Task: estimate the ML-r2SCAN meta-GGA result for orthorhombic Sc5V2Zr4 [#55].
Answer: Im ε_inter at ħω = 2 eV 19.1

Task: estimate the ML-r2SCAN+rVV10 result for KHoSiS4 [P-6m2] (remark: 4f levels left out).
Answer: ∂Eg/∂p -45 meV/GPa

Task: estimate the ML-r2SCAN meta-GGA result for HfNb2InN [P4/mmm].
Answer: real part ε1 of the complex permittivity for 633 nm light 6.3

Task: estimate the ML-r2SCAN meta-GGA result for tetragonal SrLaAuIn [#99].
Answer: universal anisotropy 0.40